Machine-learning estimates, not calculations

[ML-predicted hybrid DFT (HSE06)] baddeleyite (zirconium(IV) oxide), pair made of Sn on the Zr site and Y on the Zr site (remark: shallow levels aren't counted): (−/3−) CTL above the VBM = 4.38 eV
[ML-hybrid DFT (HSE06)] 4H-SiC [P63mc], Be on Si's site next to interstitial N (remark: shallow levels aren't counted): (0/−) CTL above the VBM = 1.41 eV
[ML-hybrid DFT (HSE06)] diamond cubic Si [Fd-3m], N on Si's site next to interstitial vanadium (V, which isn't a vacancy) (remark: shallow levels aren't counted): (+/0) CTL above the VBM = 0.54 eV
[estimated hybrid DFT (HSE06)] hafnium(IV) oxide (HfO2) [Pca2_1, orthorhombic], pair made of Nb on the Hf site and Si on the Hf site (remark: shallow levels aren't counted): (5−/6−) CTL above the VBM = 6.06 eV
[ML-predicted hybrid DFT (HSE06)] sapphire (aluminum(III) oxide), pair made of C on the Al site and an interstitial Na atom (remark: shallow levels aren't counted): (2−/3−) CTL above the VBM = 6.84 eV
[ML-predicted hybrid DFT (HSE06)] wurtzite zinc monoxide [P6_3mc, hexagonal], pair made of P on the O site and an O monovacancy (remark: shallow levels aren't counted): (+/−) CTL above the VBM = 2.1 eV
[ML-estimated hybrid DFT (HSE06)] cubic diamond (carbon), pair made of substitutional P and an interstitial Cu atom (remark: shallow levels aren't counted): (0/−) CTL above the VBM = 5.15 eV
[estimated hybrid DFT (HSE06)] cubic gallium monoarsenide, pair made of Al on the Ga site and a Ga-on-As antisite (remark: shallow levels aren't counted): (−/2−) CTL above the VBM = 0.87 eV
[ML-estimated hybrid DFT (HSE06)] wurtzite AlN [P63mc], C on N's site next to Sr on Al's site (remark: shallow levels aren't counted): (−/2−) CTL above the VBM = 3.39 eV
[ML-estimated hybrid DFT (HSE06)] rutile GeO2 [P42/mnm], Sn on Ge's site next to a vacancy of Ge (remark: shallow levels aren't counted): (3−/4−) CTL above the VBM = 2.12 eV
[estimated hybrid DFT (HSE06)] HfSiO4 [I41/amd], Sb on Hf's site next to a vacancy of O (remark: shallow levels aren't counted): (+/−) CTL above the VBM = 4.51 eV
[ML-hybrid DFT (HSE06)] β-Ga2O3 [C2/m], Sc on Ga's site next to interstitial F (remark: shallow levels aren't counted): (+/0) CTL above the VBM = 0.49 eV
[surrogate hybrid DFT (HSE06)] ordered Hf0.5Zr0.5O2 [Pc, monoclinic], pair made of Re on the Hf site and W on the Hf site, an ordered alloy (remark: shallow levels aren't counted): (2+/+) CTL above the VBM = 3.32 eV
[ML-estimated hybrid DFT (HSE06)] α-beryllium monoxide, pair made of K on the Be site and Sc on the Be site (remark: shallow levels aren't counted): (2+/+) CTL above the VBM = 0.9 eV
[ML-hybrid DFT (HSE06)] c-boron nitride, pair made of C on the N site and an interstitial F atom (remark: shallow levels aren't counted): (+/0) CTL above the VBM = 0.38 eV
[surrogate hybrid DFT (HSE06)] indium gallium zinc oxide (InGaZnO4) [P2/m, monoclinic], pair made of Ta on the Ga site and W on the In site, an ordered alloy (remark: shallow levels aren't counted): (4+/3+) CTL above the VBM = 2.05 eV
[ML-estimated hybrid DFT (HSE06)] beta-trisilicon tetranitride, pair made of La on the Si site and Mg on the Si site (remark: shallow levels aren't counted): (0/−) CTL above the VBM = 1.22 eV
[surrogate hybrid DFT (HSE06)] rutile tin(IV) oxide [P4_2/mnm, tetragonal], pair made of Na on the Sn site and interstitial Sn (remark: shallow levels aren't counted): (3+/2+) CTL above the VBM = 0.62 eV
[ML-predicted hybrid DFT (HSE06)] anatase (titanium(IV) oxide), pair made of a Ti-on-O antisite and an interstitial Co atom (remark: shallow levels aren't counted): (2+/+) CTL above the VBM = 3.18 eV
[ML-predicted hybrid DFT (HSE06)] cubic BAs [F-43m], Ga on B's site next to a vacancy of B (remark: shallow levels aren't counted): (+/0) CTL above the VBM = 0.07 eV
[ML-hybrid DFT (HSE06)] MgO [Fm-3m], Fe on Mg's site next to Hf on Mg's site (remark: shallow levels aren't counted): (+/0) CTL above the VBM = 5.55 eV
[ML-hybrid DFT (HSE06)] tetragonal SrTiO3 [I4/mcm], N on O's site next to N on O's site (remark: shallow levels aren't counted): (8+/6+) CTL above the VBM = 1.02 eV
[surrogate hybrid DFT (HSE06)] 2H-tungsten(IV) sulfide, pair made of F on the S site and an interstitial N atom (remark: shallow levels aren't counted): (0/−) CTL above the VBM = 1.25 eV
[surrogate hybrid DFT (HSE06)] α-gallium mononitride, pair made of Sn on the Ga site and an interstitial Co atom (remark: shallow levels aren't counted): (2+/+) CTL above the VBM = 2.99 eV